ML-r2SCAN with HSE06 band edges predicts that Ta_Mo in BaMo4O16P2 [No. 121] (remark: further charges may be stable) has a transition level above valence band (0/-1) of 2.6 eV.
ML-HSE06 gives Nb_Ti in La2O5Ti [No. 62] (remark: further charges may be stable) a transition level above valence band (0/-1) of 4.7 eV.
ML-r2SCAN with HSE06 band edges predicts that N_O in Ca2O4Si [No. 14] (remark: further charges may be stable) has a transition level above valence band (0/-1) of 2.6 eV.
ML-r2SCAN with HSE06 band edges predicts that V_O in O9Sb2Sr4 [No. 176] (remark: further charges may be stable) has a transition level above valence band (0/-1) of 4.3 eV.
ML-r2SCAN+rVV10 with HSE06 band edges gives Mg on Al's site in In3AlSb4 [P-43m] (remark: further charges may be stable) a transition level above valence band (0/-1) of 0.0 eV.
ML-r2SCAN with HSE06 band edges gives F_O in Cu2O3Si [No. 63] (remark: further charges may be stable) a transition level above valence band (0/-1) of 1.9 eV.
ML-HSE06 gives Ge_Cu in CuGe2Nd2O8 [No. 8] (remark: further charges may be stable; 4f levels left out) a transition level above valence band (0/-1) of 3.6 eV.
ML-HSE06 predicts that V_Cs in C2Cs2Pt [No. 164] (remark: further charges may be stable) has a transition level above valence band (0/-1) of 0.2 eV.
ML-DD-RSH-CAM predicts that V_N in B2Mg3N4 [No. 134] (remark: further charges may be stable) has a transition level above valence band (0/-1) of 4.3 eV.
ML-HSE06 gives Hf on Pr's site in PrZr3F15 [R3m] (remark: further charges may be stable; 4f levels left out) a transition level above valence band (0/-1) of 8.0 eV.
ML-r2SCAN with HSE06 band edges gives As_i in As2NiRb2 [No. 63] (remark: further charges may be stable) a transition level above valence band (0/-1) of 0.8 eV.
ML-HSE06 gives Mg_Ga in AlCu2GaS2Se2 [No. 5] (remark: further charges may be stable) a transition level above valence band (0/-1) of 0.1 eV.